Estimates, from a fitted model

Each compound, then its ML-estimated transverse sound velocity [km s⁻¹]
Al$_2$Cd$_3$: 1.82
Zr$_{0.2}$Hf$_{0.8}$N$_{0.935}$: 3.69
Na0.99Ag0.01F: 3.27
H$_4$O$_6$SSr: 2.33
Zn2Si0.2Ti0.8H2O5: 2.77
KFe$_{1.93}$Ni$_{0.07}$As$_2$: 2.13
RbFe5O8: 3.41
Ca$_{2.98}$Mg$_{0.02}$Fe$_{1.92}$Al$_{0.08}$Si$_3$O$_{12}$: 4.83
Sm$_{0.99}$Ba$_{0.01}$ (R-3m): 1.66
BaTi3AlN (P63/mmc): 3.26
AsCdSbSi: 2.27
Ba$_2$Nb$_2$O$_{10}$W: 2.62
FeSbZr: 2.77
Mg$_{0.86}$Al$_{0.14}$B$_2$: 6.9
Zn$_{0.9}$Cd$_{0.1}$Cl$_2$: 1.73